These calculated values have been blurred a little, so none is exact

| formula | symmetry | system | theory | remark | result |
|---|---|---|---|---|---|
| cubic boron arsenide | #216 | Si–vacancy complex (Si_B–V_B) | approximate HSE06 hybrid DFT | - | transition level above valence band (0/-1) 0.67 eV |
| HfO2 | Pca21 | Sr on Hf's site | approximate HSE06 hybrid DFT | - | transition level above valence band (0/-2) 1.18 eV |
| monoclinic gallium oxide | - | Ti–Zn complex (Ti_Ga–Zn_Ga) | approximate HSE06 hybrid DFT | - | transition level above valence band (+1/0) 0.58 eV |
| zinc-blende cadmium telluride | - | Na–vacancy complex (Na_Cd–V_Cd) | approximate HSE06 hybrid DFT | - | transition level above valence band (0/-1) 0.45 eV |
| monoclinic InGaZnO4 (IGZO) | #10 | N–Zn complex (N_O–Zn_Ga), an ordered alloy | approximate HSE06 hybrid DFT | the host may rearrange around N_O–Zn_Ga(+4); N_O–Zn_Ga(+4) may not be converged; N_O–Zn_Ga(+3) may not be converged | transition level above valence band (+4/+3) 0.85 eV |
| alpha-quartz silica | - | C–Sn complex (C_Si–Sn_Si) | approximate HSE06 hybrid DFT | - | transition level above valence band (+1/0) 0.97 eV |
| wurtzite aluminum nitride | #186 | C–Li complex (C_N–Li_Al) | approximate HSE06 hybrid DFT | C_N–Li_Al can rearrange into a lower defect | transition level above valence band (-1/-2) 2.05 eV |
| HfZrO4 | Pc | F on O's site next to a vacancy of Hf, an ordered alloy | approximate HSE06 hybrid DFT | F_O–v_Hf(+1) can rearrange into a lower defect; the host may rearrange around F_O–v_Hf(+1); the host may rearrange around F_O–v_Hf(0); F_O–v_Hf can rearrange into a lower defect | transition level above valence band (+1/0) 1.17 eV |
| c-indium oxide | - | Al–N complex (Al_In–N_O) | approximate HSE06 hybrid DFT | - | transition level above valence band (+1/0) 2.12 eV |
| monoclinic zirconia | #14 | Nb–vacancy complex (Nb_Zr–V_O) | approximate HSE06 hybrid DFT | - | transition level above valence band (+3/+2) 3.78 eV |
| theta-alumina | - | F–N complex (F_O–N_O) | approximate HSE06 hybrid DFT | - | transition level above valence band (+1/0) 1.85 eV |
| tetragonal SrTiO3 | I4/mcm | Mg on Ti's site next to a vacancy of Sr | approximate HSE06 hybrid DFT | sensitive to the host's soft mode; the perfect host can distort, which the reference lacks; the host may rearrange around Mg_Ti–v_Sr(0); Mg_Ti–v_Sr(-4) may not be converged | transition level above valence band (0/-4) 1.35 eV |